Crystal & Space group & Theory & Predicted direct band gap [eV] \\
\hline
AgZnGaTe3 & Cm & ML-HSE06 & 1.00 \\
monoclinic K$_{2}$AgSbO$_{4}$ & Pm, No. 6 & ML-r2SCAN & 1.32 \\